Task: estimate the ML-r2SCAN+U+rVV10 and HSE06 result for trigonal Np3Co3HgI20 [P-3m1].
Answer: ion-clamped dielectric constant 4.96

Q: What does ML-r²SCAN give for orthorhombic K2SrTaO4F [Pnma]?
A: The bulk modulus B0 is 47.3 GPa.

Q: What does ML-r2SCAN+rVV10 give for a-Al0.64Mg0.19Hf0.11Si0.06Ox (remark: a learned potential made the glass)?
A: The dens. is 4.00 g/cm³.

Task: estimate the ML-r2SCAN+rVV10 result for amorphous B71Ba17Si12 oxide (remark: a learned potential made the glass).
Answer: dens. 2.96 g/cm³

Q: What does ML-r2SCAN with HSE06 band edges give for an yttrium antimonide/H-terminated diamond(100) stack (remark: this method failed a lab check)?
A: The φBn is 3.94 eV.

Task: estimate the ML-r²SCAN result for hexagonal LaEr2In3O9 [P63cm] (remark: 4f levels left out).
Answer: predicted band gap 2.53 eV

Q: What does ML-r2SCAN+rVV10 give for tetragonal Nd2OSe2 [P4/nmm] (remark: without LO-TO splitting)?
A: The maximum zone-center phonon frequency (no LO-TO splitting) is 468 cm⁻¹.

Q: What does ML-r2SCAN+rVV10 give for amorphous hafnium aluminum oxynitride (Hf0.78Al0.22O1.446N0.296) (remark: a learned potential made the glass)?
A: The modulus of elasticity in tension is 160 GPa.